According to ML-r2SCAN, ScPtCu [Imma, no. 74] has a Young's modulus (Y) of 166 GPa.
At the ML-r2SCAN level, LaYZn2Ga2 [Cmmm, no. 65] shows a visible light transmittance of a 10 nm film of 33 %.
According to ML-r2SCAN, Ag2NiSiS4 [Pc, no. 7] (T/K = 300) has a median speed of heat-carrying phonons of 1.6 km s⁻¹.
According to ML-r²SCAN+rVV10 and r²SCAN, Ag3B2GaSe6 [C2, no. 5] has a maximum energy harvesting figure of merit of 2.4 GPa.